Output of a DFT surrogate (not simulated directly).

ML-HSE06 with spin–orbit coupling predicts that GaAs/GaAs0.8125Sb0.1875 on InP(001) (remark: this method failed a lab check) has a CBO (GaAs0.8125Sb0.1875 − GaAs) of 0.00 eV.
ML-r2SCAN+rVV10 gives Li3H12C11NO7 (space group Cmc21) a shear modulus of elasticity of 9.2 GPa.
ML-r2SCAN predicts that amorphous Zn83Si17 oxide (remark: a learned potential made the glass) has a static relative permittivity of 10.7.
ML-r2SCAN and HSE06 gives PtOF6 (space group P-1) a static relative permittivity of 4.59.
ML-r2SCAN+rVV10 predicts that Sr2Sn5N8 (space group Cc) has a shear modulus of elasticity of 42.5 GPa.
ML-r2SCAN+D3 predicts that amorphous Ga29Sb19S30Te22 (remark: a learned potential made the glass) has a predicted E_gap (excl. tail states) of 1.49 eV.
ML-r2SCAN and HSE06 predicts that Ag3Zr2F14 (space group P-1) has a static relative permittivity of 8.6.
ML-r2SCAN+rVV10 gives Pm-3m NbO(100) on P2/c ScNbO4(010) (remark: this method failed a lab check) a work per unit area to separate the interface into two free surfaces of 2.93 J m-2.